Estimates, from a fitted model

Each compound, then its ML-estimated optical dielectric constant
Ti2O7, 4.24
Ba2Cu(ClO)2, 4.36
As2BrF15, 2.08
Nd2CuB2O7, 3.74
Cd2CBr2O3, 3.40
BaSi7P10, 10.3
HgIn2O4, 4.46
Gd3TaO7 (space group C2221), 4.42